Estimated by a model fitted to DFT

rhombohedral perovskite LAO, hafnium on the aluminum site next to iron on the lanthanum site | ML-HSE06 hybrid DFT | E$_b$ for neutral defects (energy released on pairing): 3.22 eV
monoclinic hafnia in No. 14, cobalt at an interstitial site next to niobium on the hafnium site | ML-predicted HSE06 hybrid DFT | E$_b$ for (Nb$_{Hf}$–Co$_{i}$)$^{+3}$ from Nb$_{Hf}^{+1}$ + Co$_{i}^{+2}$ (energy released on pairing): -0.43 eV
wurtzite GaN in P63mc, Sc on Ga's site next to interstitial N | ML-HSE06 hybrid DFT | E$_b$ for neutral defects (energy released on pairing): 0.52 eV
wurtzite ZnO in P63mc, Fe on Zn's site next to Ni on Zn's site | estimated HSE06 hybrid DFT | E$_b$ for (Fe$_{Zn}$–Ni$_{Zn}$)$^{+1}$ from Fe$_{Zn}^{+1}$ + Ni$_{Zn}^{0}$ (energy released on pairing): 0.03 eV
diamond-cubic germanium in No. 227, copper at an interstitial site next to an aluminum substitutional | ML-HSE06 hybrid DFT | E$_b$ for neutral defects (energy released on pairing): 1.17 eV
4H-SiC in P63mc, Sc on Si's site next to Sr on Si's site | estimated HSE06 hybrid DFT | E$_b$ for E$_F$ at midgap (energy released on pairing): -0.15 eV
zinc-blende ZnS in F-43m, Sb on Zn's site next to a vacancy of Zn | ML-predicted HSE06 hybrid DFT | E$_b$ for (Sb$_{Zn}$–V$_{Zn}$)$^{-1}$ from Sb$_{Zn}^{+1}$ + V$_{Zn}^{-2}$ (energy released on pairing): 1.05 eV
diamond cubic Si in Fd-3m, Mg on Si's site next to Ti on Si's site | ML-HSE06 hybrid DFT | E$_b$ for (Mg$_{Si}$–Ti$_{Si}$)$^{-1}$ from Mg$_{Si}^{-1}$ + Ti$_{Si}^{0}$ (energy released on pairing): 0.59 eV
magnesium oxide (MgO) in No. 225, magnesium vacancy next to antimony on the magnesium site | surrogate HSE06 hybrid DFT | E$_b$ for (Sb$_{Mg}$–V$_{Mg}$)$^{+2}$ from Sb$_{Mg}^{+3}$ + V$_{Mg}^{-1}$ (energy released on pairing): 1.84 eV
α-aluminum oxide, lithium on the aluminum site next to lithium on the aluminum site | surrogate HSE06 hybrid DFT | E$_b$ for E$_F$ at midgap (energy released on pairing): -1.89 eV
CuAu-I ordered InGaAs2 in P-4m2, Sr on Ga's site next to Ti on In's site, an ordered alloy | estimated HSE06 hybrid DFT | E$_b$ for (Sr$_{Ga}$–Ti$_{In}$)$^{0}$ from Sr$_{Ga}^{-1}$ + Ti$_{In}^{+1}$ (energy released on pairing): 0.45 eV
beta-silicon nitride in No. 176, iodine on the nitrogen site next to boron on the silicon site | surrogate HSE06 hybrid DFT | E$_b$ for E$_F$ at the CBM (energy released on pairing): 0.49 eV
IGZO (InGaZnO$_4$) in No. 10, lithium on the gallium site next to hafnium on the zinc site, ordered alloy | estimated HSE06 hybrid DFT | E$_b$ for (Hf$_{Zn}$–Li$_{Ga}$)$^{0}$ from Hf$_{Zn}^{+2}$ + Li$_{Ga}^{-2}$ (energy released on pairing): 1.6 eV
alpha-quartz GeO2 in P3121, interstitial F next to interstitial Mn | ML-estimated HSE06 hybrid DFT | E$_b$ for (F$_{i}$–Mn$_{i}$)$^{0}$ from F$_{i}^{-1}$ + Mn$_{i}^{+1}$ (energy released on pairing): 1.34 eV
carbon (C) in No. 227, lithium at an interstitial site next to a germanium substitutional | surrogate HSE06 hybrid DFT | E$_b$ for neutral defects (energy released on pairing): 0.67 eV
hafnium silicate (HfSiO$_4$) in No. 141, rhenium on the hafnium site next to indium on the hafnium site | ML-HSE06 hybrid DFT | E$_b$ for (In$_{Hf}$–Re$_{Hf}$)$^{-1}$ from In$_{Hf}^{-1}$ + Re$_{Hf}^{0}$ (energy released on pairing): -0.03 eV
beta-gallium(III) oxide, zinc on the gallium site next to tantalum on the gallium site | ML-estimated HSE06 hybrid DFT | E$_b$ for neutral defects (energy released on pairing): 3.43 eV
wurtzite AlN in P63mc, C on N's site next to Sn on Al's site | surrogate HSE06 hybrid DFT | E$_b$ for (C$_{N}$–Sn$_{Al}$)$^{+4}$ from C$_{N}^{+3}$ + Sn$_{Al}^{+1}$ (energy released on pairing): -0.3 eV
zinc-blende cadmium telluride in No. 216, indium on the cadmium site next to carbon on the tellurium site | surrogate HSE06 hybrid DFT | E$_b$ for E$_F$ at the CBM (energy released on pairing): 0.86 eV
m-zirconium dioxide, phosphorus on the zirconium site next to magnesium on the zirconium site | ML-predicted HSE06 hybrid DFT | E$_b$ for neutral defects (energy released on pairing): 3.54 eV
Si2N2O in Cmc21, F on N's site next to interstitial Cl | ML-HSE06 hybrid DFT | E$_b$ for (F$_{N}$–Cl$_{i}$)$^{+1}$ from F$_{N}^{+2}$ + Cl$_{i}^{-1}$ (energy released on pairing): 4.36 eV
zinc-blende SiGe in F-43m, B on Ge's site next to interstitial N, an ordered alloy | surrogate HSE06 hybrid DFT | E$_b$ for E$_F$ at midgap (energy released on pairing): 0.66 eV
wurtzite beryllium oxide, oxygen vacancy next to titanium on the beryllium site | ML-estimated HSE06 hybrid DFT | E$_b$ for (Ti$_{Be}$–V$_{O}$)$^{0}$ from Ti$_{Be}^{0}$ + V$_{O}^{0}$ (energy released on pairing): 2.03 eV
bixbyite indium(III) oxide in No. 206, hafnium on the indium site next to calcium on the indium site | ML-predicted HSE06 hybrid DFT | E$_b$ for (Ca$_{In}$–Hf$_{In}$)$^{0}$ from Ca$_{In}^{-1}$ + Hf$_{In}^{+1}$ (energy released on pairing): 0.54 eV